Surrogate-model predictions

[estimated HSE06] fluorite-type calcium fluoride, As diffusing interstitially, q = +1: migration barrier = 1.19 eV
[ML-HSE06] corundum alumina, Cr diffusing interstitially, q = +2: migration barrier = 3.75 eV
[estimated r²SCAN] rhombohedral lithium tantalate, Be diffusing interstitially, q = +2: migration barrier = 1.2 eV
[estimated HSE06] ZrSiO4 [I41/amd], Ga migration by the vacancy mechanism, zircon-type, on O's site, paired with a vacancy of O, charge +1: migration barrier = 3.31 eV
[estimated r²SCAN] anatase titanium dioxide, Cl diffusing interstitially, q = +3: migration barrier = 1.36 eV
[estimated r²SCAN] hexagonal lanthanum oxide, Cd diffusing interstitially, q = +2: migration barrier = 0.67 eV
[ML-HSE06] zinc-blende boron arsenide, Au diffusing interstitially, q = +1: migration barrier = 1.12 eV
[ML-estimated r²SCAN] SnO [P4/nmm], S migration by the vacancy mechanism, tetragonal, on O's site, paired with a vacancy of O, charge +2: migration barrier = 1.49 eV